Estimates for ideal, clean interfaces

According to ML-r2SCAN+rVV10, hexagonal NbSe₂(0001) on top of orthorhombic KCuO₂(110) (remark: this method failed a lab check: work of separation) has an interfacial work of separation of 0.29 J/m^2. At the ML-r2SCAN+rVV10 level, hexagonal MoP(0001) on top of hexagonal LaGa₂(0001) shows an interfacial work of separation of 3.92 J/m^2. According to ML-r2SCAN+rVV10, rhombohedral KLaTe₂(101̄4) on top of orthorhombic RuGa₂(111) has an interfacial work of separation of 0.73 J/m^2. According to ML-r2SCAN+rVV10, I-42d AgGaTe2(101) on Immm RbO(011) has an interfacial work of separation of 0.31 J/m^2. According to ML-r2SCAN+rVV10, tetragonal La₂BiO₂(103) on top of cubic Rh(111) has an interfacial work of separation of 2.25 J/m^2. According to ML-r2SCAN+rVV10, hexagonal NiSb(101̄0) on top of orthorhombic GeF₂(100) (remark: this method failed a lab check: work of separation) has an interfacial work of separation of 0.51 J/m^2. At the ML-r2SCAN+rVV10 level, a film of Ir(001) on α-cristobalite-structured SiO₂(111) (remark: this method failed a lab check: a work of adhesion's change between two substrates) shows an interfacial work of separation of 1.04 J/m^2. At the ML-r2SCAN+rVV10 level, F-43m ZnTe(110) on I-42m Zr3GeO8(001) shows an interfacial work of separation of 0.26 J/m^2. At the ML-r2SCAN+rVV10 level, hexagonal NbSi₂(101̄0) on top of cubic Ti₃AlN(110) shows an interfacial work of separation of 4.36 J/m^2. According to ML-r2SCAN+rVV10, Fm-3m YP(100) on Pm-3m PrCd(111) has an interfacial work of separation of 1.22 J/m^2. At the ML-r2SCAN+rVV10 level, Fm-3m HgPo(100) on I-4 ZnIn2Te4(100) (remark: this method failed a lab check: work of separation) shows an interfacial work of separation of 0.32 J/m^2. At the ML-r2SCAN+rVV10 level, tetragonal TiAl(001) on top of monoclinic TiO(001) shows an interfacial work of separation of 3 J/m^2. At the ML-r2SCAN+rVV10 level, trigonal Ta₂C(011̄1) on top of hexagonal Dy(0001) shows an interfacial work of separation of 3.06 J/m^2. At the ML-r2SCAN+rVV10 level, orthorhombic Pd₃S(001) on top of cubic YB₁₂(110) shows an interfacial work of separation of 3.05 J/m^2. According to ML-r2SCAN+rVV10, Pm-3m TiRu(100) on Fm-3m ScAs(100) has an interfacial work of separation of 2.83 J/m^2. According to ML-r2SCAN+rVV10, hexagonal Ru₂B₃(101̄0) on top of orthorhombic CuSe₂(010) has an interfacial work of separation of 1.84 J/m^2.